Estimates from a network trained on simulations (not simulated directly):

ML-r2SCAN meta-GGA predicts that an orthorhombic Y2CsF7(041) slab (#65) has a γ_surf of 0.47 J/m2.
ML-r2SCAN meta-GGA predicts that a monoclinic NbTl2F7(110) slab (#14) has a γ_surf of 0.18 J/m2.
ML-r2SCAN meta-GGA predicts that an orthorhombic ZrTm2As(001) slab (#63) has a γ_surf of 1.31 J/m2.
ML-r2SCAN meta-GGA predicts that a monoclinic CaAs2O6(10-1) slab (#15) has a γ_surf of 0.51 J/m2.
ML-r2SCAN meta-GGA gives a rhombohedral BeNiGeO4(01-12) slab (#148) a γ_surf of 1.31 J/m2.
ML-r2SCAN meta-GGA predicts that the (001) surface of HfSi2N4 (P4122) has a γ_surf of 1.64 J/m2.
ML-r2SCAN meta-GGA gives the (113) surface of Sc2SbSe (Pnma) a γ_surf of 0.84 J/m2.
ML-r2SCAN meta-GGA predicts that the (110) surface of Na32SeTe15 (P-43m) has a γ_surf of 0.31 J/m2.